Estimates for ideal, clean interfaces

Within ML-predicted r2SCAN+rVV10, TiSi2-type RuAl2(101) on top of λ-LaBO3(100) is found to have a work of separation W_sep of 1.71 J m⁻².
Within ML-predicted r2SCAN+rVV10, cubic Laves phase YNi2(111) on top of body-centered tetragonal indium(101) is found to have a work of separation W_sep of 2.84 J m⁻².
Within ML-predicted r2SCAN+rVV10, body-centered tetragonal indium(101) on top of cubic lanthanum monotelluride (100) is found to have a work of separation W_sep of 1.21 J m⁻².
Within ML-predicted r2SCAN+rVV10, CsCl-type LiTl(110) on top of cubic cesium lead fluoride (110) (remark: this method failed a lab check: work of separation) is found to have a work of separation W_sep of 0.73 J m⁻².